Surrogate-model predictions

- HfZrO4 (Pc), nearest-neighbor pair of zinc replacing a zirconium atom and tungsten on the hafnium site, an ordered alloy: ML-HSE06 (remark: shallow levels aren't counted) ε(+3/+2) − E_V 0.27 eV
- θ-Al2O3, F-on-O substitution and one Fe atom in an interstitial position on neighbouring sites: estimated HSE06 binding energy of the pair in charge state -1 1.07 eV
- cubic Y2O3 (Ia-3), complex of a single Y vacancy and substitutional Mg on the Y site at nearest-neighbour separation: ML-predicted HSE06 (remark: shallow levels aren't counted) transition level above valence band (-1/-2) 1.99 eV
- wurtzite GaN, Zr_Ga-K_i complex: estimated HSE06 (remark: shallow levels aren't counted) +2/0 level, VBM-referenced 3.19 eV
- monoclinic HfO2, O_i defect immediately neighbouring the Ni_i defect: ML-estimated HSE06 (remark: shallow levels aren't counted) ε(+2/+1) referenced to the valence band edge 1.81 eV
- rutile SnO2, Cl_O-Zn_Sn pair: surrogate HSE06 Fermi-level-dependent binding energy at the conduction band's bottom 1.87 eV
- TiN (Fm-3m), B_Ti–V_Ti complex, rock-salt: ML-predicted r2SCAN energy barrier for diffusion (excluding formation) 3.08 eV
- 4H-SiC, Sb substituting for C and the F_i defect side by side: ML-HSE06 stabilization energy of the pair in Sb_C(+2) + F_i(-1) → Sb_C–F_i(+1) 1.5 eV
- zinc-blende InP, complex of Sr substituting for In and Ni at a site normally held by In at nearest-neighbour separation: ML-estimated HSE06 binding energy (positive if they attract) (Ni_In(0) + Sr_In(+1) → Ni_In–Sr_In(+1)) 0.55 eV
- zinc-blende GaAs (F-43m), La on Ga's site next to Si on As's site: ML-predicted HSE06 pair binding energy at total charge 0 0.17 eV
- wurtzite BeO, interstitial H immediately neighbouring substitutional Sc on the Be site: estimated HSE06 binding energy (positive if they attract) (Fermi level at mid-gap) 0.61 eV
- monoclinic ZrO2 (P21/c), nearest-neighbor pair of interstitial Cu and a Ta_Zr substitution: estimated HSE06 binding energy with pair and constituents neutral 0.62 eV
- fluorite CeO2, nearest-neighbor pair of a Ga_O substitution and fluorine on the oxygen site: ML-predicted HSE06 binding energy with the Fermi level at mid-gap -0.06 eV
- GaP (F-43m), N in interstitial configuration with charge 0, zinc-blende: estimated r2SCAN hopping barrier for long-range diffusion 1.33 eV
- InGaAs2 (P-4m2), migration of interstitial Co, ordered zinc-blende, charge +2: surrogate r2SCAN rate-limiting migration barrier 0.46 eV
- diamond cubic Si (Fd-3m), Ag_Si-Li_i complex: estimated HSE06 binding energy (positive if they attract) (Ag_Si(0) + Li_i(+1) → Ag_Si–Li_i(+1)) 0.42 eV
- beta-Si3N4, substitutional Li on the Si site as a nearest neighbour of P substituting for N: surrogate HSE06 binding energy (attraction positive) for Li_Si(-1) + P_N(0) → Li_Si–P_N(-1) 2.98 eV
- ZnTe (F-43m), mobile interstitial Hf in the +2 charge state, zinc-blende: ML-r2SCAN activation energy for migration 1.41 eV
- CdTe, C interstitial in charge state +2, zinc-blende: ML-estimated r2SCAN kinetic barrier to long-range diffusion 0.77 eV
- YF3, diffusing Sn interstitials, q = +4, orthorhombic: ML-predicted HSE06 migration barrier 2.06 eV
- cuprite (Cu2O), V_O vacancy beside Sn at a Cu site: ML-predicted HSE06 (remark: shallow levels aren't counted) thermodynamic 0/-1 level above the valence band 1.66 eV
- β-Ga2O3, nearest-neighbour pair of substitutional Ta on the Ga site and substitutional Ba on the Ga site: estimated HSE06 (remark: shallow levels aren't counted) +2/+1 ionization level above the VBM 0.64 eV
- C (Fd-3m), Al on C's site next to Fe on C's site: estimated HSE06 charge-neutral pair binding energy 2.32 eV
- InGaZnO4 (P2/m), O_Zn-V_O complex, an ordered alloy: surrogate HSE06 binding energy (positive if they attract) (O_Zn(+2) + v_O(+2) → O_Zn–v_O(+4)) -0.23 eV
- 2H-AlN, nearest-neighbour pair of the Cd-on-Al substitution and a single As atom replacing N: ML-predicted HSE06 binding energy when E_F lies at the conduction band's bottom -0.01 eV
- SiGe, ordered as zinc blende (the real alloy is random), Zn on Si's site next to interstitial Si: ML-HSE06 energy lowering upon pairing, Zn_Si(0) + Si_i(+2) → Zn_Si–Si_i(+2) 1.53 eV
- zinc-blende ZnSe, complex of one In atom in place of a host Zn atom and Ge at a site normally held by Zn at nearest-neighbour separation: ML-predicted HSE06 (remark: shallow levels aren't counted) +3/+1 thermodynamic level below the CBM 1.38 eV
- Ge (Fd-3m), Bi in interstitial configuration in charge state -1, diamond-cubic: ML-estimated HSE06 migration enthalpy 1.12 eV
- rutile GeO2, complex of As in place of one Ge atom and Br at an O site: ML-predicted HSE06 binding energy (positive if they attract) (between neutral defects) 1.22 eV
- zircon, ZrSiO4, Ni_i defect immediately neighbouring the Ta_Si substitutional defect: surrogate HSE06 reaction energy gain for Ta_Si(+1) + Ni_i(+1) → Ta_Si–Ni_i(+2) -0.14 eV
- zinc-blende BAs, Y_B–V_B pair with charge -1: ML-estimated HSE06 diffusion barrier 4.08 eV
- bulk 2H-MoS2, interstitial Co adjacent to the Cu_i defect: ML-predicted HSE06 (remark: shallow levels aren't counted) transition level above valence band (+1/0) 0.79 eV